Predictions of a model fitted to DFT for materials that may not exist (not simulated directly)

Within ML-r²SCAN+rVV10, KSb₂ in #12 (T/K = 300) is found to have an isotopically pure κph of 1.09 W/mK.
P₅Sb in #11 was studied in ML-r2SCAN (remark: without LO-TO splitting), where its highest phonon wavenumber at q = 0 (without LO–TO splitting) equals 466 cm⁻¹.
La2Zn4NiAl in P-3m1 was studied in ML-r2SCAN, where its plasma frequency equals 3.69 eV.
Ca2Al2O5 in Pna21 was studied in ML-r2SCAN, where its ion-clamped dielectric constant (r²SCAN) equals 3.02.
Within ML-r²SCAN+rVV10, Ag₂Cl₁₅Fr₄Ga₂GeLi in #225 is found to have an electron effective mass of 0.36 m₀.
Al3IrO6 in Cm was studied in ML-r2SCAN, where its κL (avg., isotopically pure, 300 K, r2SCAN-BTE) equals 22.4 W/mK.
Lu₂NbO₁₂TaZr₂ in #3 was studied in ML-PBE0 (remark: without LO-TO splitting), where its highest phonon wavenumber at q = 0 (without LO–TO splitting) equals 832 cm⁻¹.
Within ML-r²SCAN+U, FeMn₂O₈Te in #65 is found to have a plasma frequency of 1.41 eV.
Within ML-r²SCAN+rVV10 with HSE06 band edges, a Ge antisite on the Te site (GeTe) in GeTe in #62 (remark: further charges may be stable) is found to have a charge-state transition level (0/-1) referenced to the VBM of 0.13 eV.
Within ML-r2SCAN, crystalline Zr3IrN4 on amorphous ZrO2 (remark: a learned potential made the glass; this method failed a lab check) is found to have an effective gate work function φm,eff of 3.68 eV.
Within ML-r²SCAN+rVV10, CrSSe in #58 is found to have a modulus of rigidity of 36.9 GPa.
Within an ML model of the study of adsorption in HSE06+D4 (starting from r²SCAN's structures), BeCuP (111) in #216 is found to have a HSE06+D4 adsorption energy of chlorine of -1.17 eV.